All results below come from a machine-learned surrogate that estimates what the named method would give; none is a calculation or measurement. Some random noise has been added.

We consider the Sc interstitial at the boundary between SiGe3(001) and a film of amorphous Y0.8Ta0.2O1.7 (remark: an idealized interface; a learned potential made the glass), for which the ML-estimated r2SCAN segregation energy is about -4.0 eV.
Next is the Ag(001)-on-B-type pentoxide-type Nb2O5(111) interface carrying a sheet density of 3.0e14 O atoms per cm² (remark: not checked against measurements), where ML-estimated r2SCAN puts the film-substrate work of separation (including relaxation, with the impurity remaining on the surface where it is more stable) at 0.9 J/m2.
The ML-estimated HSE06 data give the binding energy (energy released when two neutral defects form a neutral pair) for a complex of a single Cl atom replacing N and Ni at an interstitial site at nearest-neighbour separation in BN (F-43m) as 1.5 eV.
Going by ML-estimated r2SCAN, the dopant segregation energy (best interface site relative to the semiconductor interior, negative if the interface is preferred) for an extra F atom between lattice sites at an interface site in the amorphous Ga0.7La0.3O1.5/Si(001) stack (remark: an idealized interface; a learned potential made the glass) should be -1.7 eV.
Our ML-estimated HSE06 estimate of the neutral binding energy (referenced to the two isolated neutral defects, positive if pairing is favoured) for an extra Pd atom between lattice sites adjacent to Li at an interstitial site in wurtzite GaN is 1.60 eV.
As for a single Pt interstitial at the Si(111) face beneath a layer of Pd (remark: an idealized interface), the best-site segregation energy (interface minus semiconductor interior) with ML-estimated r2SCAN comes out at -2.0 eV.
ML-estimated HSE06 predicts the binding energy (energy released when two neutral defects form a neutral pair) for the Hf vacancy and substitutional Br on the O site side by side in Hf0.5Zr0.5O2 in hafnia's polar orthorhombic form, with Hf and Zr in alternate (001) planes to be 6.0 eV.
If ML-estimated r2SCAN+rVV10 is used for TiN(001) on ZrO2(100) (polar orthorhombic hafnia structure) with S at an areal density of 9.3 nm^-2 where the two meet (remark: this method failed a lab check: a work of adhesion's change between two substrates), the resulting relaxed separation work (lower of the values for leaving the impurity on the film or on the substrate) is 0.56 J/m².
What does ML-estimated HSE06 give for the incremental binding energy (separate cluster and interstitial minus the combined complex, all neutral) of a single TeV defect in Si after capturing the Nb_i defect? 3.06 eV.
For one As atom in place of a host Se atom and one Zr atom adsorbed on the sheet in adjacent positions in the monolayer WSe2 lattice, ML-estimated HSE06 gives the pairing energy (isolated neutral defects minus neutral pair, positive if bound) as about 1.2 eV.
We consider a defect pair in SnO2 with an extra Cl atom between lattice sites next to interstitial Au, for which the ML-estimated HSE06 neutral complex binding energy is 1.09 eV.
Applied to interstitial Nb and C substituting for Sc on neighbouring sites in bixbyite Sc2O3, ML-estimated HSE06 gives the binding energy (neutral pair relative to its separate neutral parts, positive if bound) as about 5.1 eV.
Estimated interstitial detachment energy (cost of moving the added interstitial far from the cluster, all species neutral) for the defect in germanium made by adding an interstitial Al atom to a single B3V defect (ML-estimated HSE06): about 5.8 eV.
For the 1NN complex of Fe on a host lattice site with the Li interstitial in Si, the neutral binding energy (referenced to the two isolated neutral defects, positive if pairing is favoured) at the ML-estimated HSE06 level of theory is 1.8 eV.
